Surrogate-model predictions

When a NbGa$_{3}$ (112)/IrSi (011) junction is calculated with estimated r2SCAN+rVV10, the work of separation is 3 J/m². When a Ni$_{3}$P (100)/ZrRh$_{3}$ (100) junction is calculated with estimated r2SCAN+rVV10, the work of separation is 4.01 J/m². We ran estimated r2SCAN+rVV10 on a BaNbO$_{3}$ (100)/NdN (100) junction (remark: this method failed a lab check: work of separation) and found that its work of separation is 1.85 J/m². When a PbF$_{4}$ (001)/Cu$_{2}$CdGeTe$_{4}$ (001) junction is calculated with estimated r2SCAN+rVV10, the work of separation is 1.45 J/m².